Predictions of a model fitted to DFT for real and hypothetical materials:

formula  symmetry  case  functional  result
Gd3SbO7  Cmcm  T/K = 300  ML-r2SCAN  isotopically pure lattice thermal conductivity 2.0 W/(m K)
Dy3Zr6Sn8Sb4Au11  P1  -  ML-r2SCAN  mean lattice thermal conductivity with one isotope of each element at 300 K by the Boltzmann equation in r2SCAN 3 W/(m K)
thallium protactinium oxide TlPa3O8  R-3m  T/K = 300  ML-r2SCAN  isotopically pure lattice thermal conductivity 3 W/(m K)
PtAs2S6  R3  T/K = 300  ML-r2SCAN+rVV10  isotopically pure lattice thermal conductivity 9 W/(m K)
PrNd7Te8F8  P4/nmm  T/K = 300  ML-r2SCAN  isotopically pure lattice thermal conductivity 2.7 W/(m K)
SrYMgTaO6  Pc  -  ML-r2SCAN  mean lattice thermal conductivity with one isotope of each element at 300 K by the Boltzmann equation in r2SCAN 4 W/(m K)
Ag4CdSi2Te7  C2  temperature: 300  ML-r2SCAN  mean lattice thermal conductivity with one isotope of each element at 300 K by the Boltzmann equation in r2SCAN 0.5 W/(m K)
AgAuP3  C2/m  at 300 K  ML-r2SCAN  isotopically pure lattice thermal conductivity 2.4 W/(m K)
Zn2SnGeP4  I-4  -  ML-r2SCAN  mean lattice thermal conductivity with one isotope of each element at 300 K by the Boltzmann equation in r2SCAN 37 W/(m K)
SrGa4TeSe6  C2  T/K = 300  ML-r2SCAN+rVV10  isotopically pure lattice thermal conductivity 0.8 W/(m K)
intermetallic CsRbZnSn  P21/m  T/K = 300  ML-r2SCAN  isotopically pure lattice thermal conductivity 0.5 W/(m K)
Cs3Ac2YSn3Se9  P21/m  T/K = 300  ML-r2SCAN+rVV10  isotopically pure lattice thermal conductivity 0.8 W/(m K)
praseodymium samarium sulfide PrSmS3  Pnma  T/K = 300  ML-r2SCAN+rVV10  isotopically pure lattice thermal conductivity 2.4 W/(m K)
lanthanum beryllium indium sulfide La3BeInS7  P63  T/K = 300  ML-r2SCAN  isotopically pure lattice thermal conductivity 1.7 W/(m K)
manganese thallium fluoride MnTl2F6  P-1  T/K = 300  ML-r2SCAN+U  isotopically pure lattice thermal conductivity 0.8 W/(m K)
RbNdW2O8  C2/c  at 300 K  ML-r2SCAN  isotopically pure lattice thermal conductivity 2.9 W/(m K)